Pt<sub>3</sub>Zn in contact with silicon(111) was studied in ML-r²SCAN with HSE06 band edges (remark: this method failed a lab check), where its Schottky barrier Φ<sub>n</sub> equals 0.72 eV.
ScAu on ZnO(0001) was studied in ML-r²SCAN with HSE06 band edges (remark: this method failed a lab check), where its Schottky barrier Φ<sub>n</sub> equals -0.58 eV.
Within ML-r²SCAN with HSE06 band edges, PtCoO2 on InGaP2(001) (remark: this method failed a lab check) is found to have a Schottky barrier Φ<sub>n</sub> of 0.76 eV.
Pt<sub>3</sub>Si in contact with InGaAs<sub>2</sub>(001) was studied in ML-r²SCAN with HSE06 band edges (remark: this method failed a lab check), where its Schottky barrier Φ<sub>n</sub> equals 0.06 eV.
Within ML-r²SCAN with HSE06 band edges, iridium in contact with AlGaN<sub>2</sub>(0001) (remark: this method failed a lab check) is found to have a Schottky barrier Φ<sub>n</sub> of 2.75 eV.
Within ML-r²SCAN with HSE06 band edges, Hf<sub>5</sub>Sn<sub>3</sub> in contact with β-Ga<sub>2</sub>O<sub>3</sub>(100) (remark: this method failed a lab check) is found to have a Schottky barrier Φ<sub>n</sub> of 0.12 eV.
ErPt<sub>2</sub> in contact with In<sub>2</sub>AsP(001) was studied in ML-r²SCAN with HSE06 band edges (remark: this method failed a lab check; 4f levels left out), where its Schottky barrier Φ<sub>n</sub> equals -0.20 eV.
VNi<sub>2</sub>Ga in contact with H-terminated diamond(100) was studied in ML-r²SCAN with HSE06 band edges (remark: this method failed a lab check), where its Schottky barrier Φ<sub>n</sub> equals 4.91 eV.